NaCsSiS$_3$ in P-1, triclinic, Si_Na + Na_Si antisite pair, charge: 0 by ML-r2SCAN+rVV10 => energy to exchange two nearby atoms 2.53 eV